Learned estimates of DFT results for known or invented materials (not first-principles results).

compound & method & remark & threshold shift [V] \\
\hline
amorphous SiO2/HfO2 with an oxide layer of W, at 10.9×10¹⁴ cations/cm² & ML-r²SCAN & a learned potential made the glass; this method failed a lab check; the HfO2 is largely crystalline & -0.22 \\
a-SiO2/a-HfO2 interface with Ra–Ti oxide interlayer (cation ratio 50:50) & ML-r²SCAN & a learned potential made the glass; this method failed a lab check; the HfO2 is largely crystalline & -0.71 \\
a-SiO2/a-HfO2 interface with Ga–Sr oxide interlayer (cation ratio 50:50) & ML-r²SCAN & a learned potential made the glass; this method failed a lab check; the HfO2 is largely crystalline & -0.62 \\
a-SiO2/a-HfO2 interface with Lu–Ga oxide interlayer (cation ratio 75:25) & ML-r²SCAN & a learned potential made the glass; this method failed a lab check; the HfO2 is largely crystalline & -0.17 \\
amorphous SiO2/HfO2 with an oxide layer of 50% Al and 50% Po & ML-r²SCAN & a learned potential made the glass; this method failed a lab check; the HfO2 is largely crystalline & -0.60 \\
amorphous SiO2/HfO2 with an oxide layer of 50% Sn and 50% Te & ML-r²SCAN & a learned potential made the glass; this method failed a lab check; the HfO2 is largely crystalline & -0.41 \\
a-SiO2/a-HfO2 interface with Al–Nd oxide interlayer (cation ratio 50:50) & ML-r²SCAN & a learned potential made the glass; this method failed a lab check; the HfO2 is largely crystalline & -0.31 \\
a-SiO2/a-HfO2 interface with Sc–Ge oxide interlayer (cation ratio 75:25) & ML-r²SCAN & a learned potential made the glass; this method failed a lab check; the HfO2 is largely crystalline & -0.12 \\
a-SiO2/a-HfO2 interface with C–Sn oxide interlayer (cation ratio 50:50) & ML-r²SCAN & a learned potential made the glass; this method failed a lab check; the HfO2 is largely crystalline & -0.23 \\
a-SiO2/a-HfO2 interface with Th–Ta oxide interlayer (cation ratio 75:25) & ML-r²SCAN & a learned potential made the glass; this method failed a lab check; the HfO2 is largely crystalline & -0.33 \\
a-SiO2/a-HfO2 interface with Ta–Bi oxide interlayer (cation ratio 75:25) & ML-r²SCAN & a learned potential made the glass; this method failed a lab check; the HfO2 is largely crystalline & -0.37 \\
a-SiO2/a-HfO2 interface with P–Th oxide interlayer (cation ratio 50:50) & ML-r²SCAN & a learned potential made the glass; this method failed a lab check; the HfO2 is largely crystalline & -0.43 \\
a-SiO2/a-HfO2 interface with Ba–Pm oxide interlayer (cation ratio 75:25) & ML-r²SCAN & a learned potential made the glass; this method failed a lab check; the HfO2 is largely crystalline & -1.19 \\
a-SiO2/a-HfO2 interface with Ga–V oxide interlayer (cation ratio 75:25) & ML-r²SCAN & a learned potential made the glass; this method failed a lab check; the HfO2 is largely crystalline & 0.08 \\
a-SiO2/a-HfO2 interface with P–Pb oxide interlayer (cation ratio 75:25) & ML-r²SCAN & a learned potential made the glass; this method failed a lab check; the HfO2 is largely crystalline & -0.70 \\
a-SiO2/a-HfO2 interface with Ac–Pr oxide interlayer (cation ratio 75:25) & ML-r²SCAN & a learned potential made the glass; this method failed a lab check; the HfO2 is largely crystalline & -0.60 \\